Throughout this document, values are a machine-learned model's estimates of what the named functional would produce, not calculations or measurements. Some random noise has been added.

For the binding energy of the complex (positive means attraction) for neutral pair from neutral constituents of the calcium–hydrogen complex (Ca_Ge–H_Ge) in Ge (germanium), ML-HSE yields 2.8 eV.
The E_bind (neutral pair from neutral constituents, > 0 is attractive) that ML-HSE assigns to a gold–nickel defect pair (Au_Si–Ni_Si) in zinc-blende Si0.5Ge0.5 (modeled as an ordered alloy) is 0.6 eV.
For the complex binding energy (isolated defects minus complex) for neutral defects of interstitial C next to interstitial N in zinc-blende SiGe (F-43m, an ordered alloy), ML-HSE yields 2.4 eV.
The ML-HSE result for the binding energy Eb for neutral defects (positive if bound) of a substitutional Cu dopant adjacent to a substitutional Al dopant (Cu_Si–Al_Si) in diamond cubic elemental silicon (Fd3̄m) is 0.89 eV.
The ML-HSE prediction for the incremental binding energy (separate cluster and interstitial minus the combined complex, all neutral) of a single zirconium interstitial bound to a monovacancy with two Sn substituted in its first shell in diamond-cubic Ge (Fd-3m) is 2.3 eV.
The ML-HSE functional places the total binding energy for the vacancy-centred Zn2Ge2V cluster in diamond cubic Si (Fd-3m) (remark: all defects neutral) at about 4.48 eV.
The ML-HSE result for the interstitial trapping energy (energy before capture minus energy after, neutral charge states throughout) of the Si3V cluster in diamond-cubic Ge (Fd-3m) with the hydrogen interstitial attached is about 1.9 eV.
Q: What is the ML-HSE Eb (neutral defects, isolated defects minus complex) for a B-on-Si substitution neighboring a N-on-Ge substitution in zincblende Si0.5Ge0.5 (ordered alloy phase)? A: about 1.29 eV.
System: the Fe–W complex (Fe_i–W_Ge) in zinc-blende SiGe (F-43m, ordered alloy phase); functional: ML-HSE; pair binding energy for neutral defects (positive if bound): about 1.8 eV.
As for a complex of substitutional Cd on the Ge site and substitutional As on the Ge site (CdGe–AsGe) in zinc blende SiGe (an ordered alloy), the complex binding energy (neutral defects, positive means attraction) with ML-HSE comes out at 1.2 eV.
If ML-HSE is used for a complex of nitrogen on the germanium site and sodium on the silicon site in zincblende Si₀.₅Ge₀.₅ (ordered alloy phase), the resulting binding energy (positive if they attract) (between neutral defects) is about 3.2 eV.
According to ML-HSE, the association energy (neutral defects, energy released on pairing) for a Se–Hf defect pair (Se_{Si}–Hf_{Si}) in zinc-blende SiGe (atomically ordered alloy) equals 0.57 eV.
We report the ML-HSE incremental binding energy (separate cluster and interstitial minus the combined complex, all neutral) for tantalum at an interstitial site bound to a vacancy with two B on neighbouring lattice sites in diamond-cubic Ge (Fd-3m) as 4.94 eV.
